ML-r2SCAN meta-GGA predicts that tetragonal Al2HfSc9 (#123) has a transverse sound speed of 3.19 km/s. ML-r2SCAN meta-GGA gives hexagonal Al12Mn7Si15C6 (#194) an elastic constant (C44) of 105.8 GPa.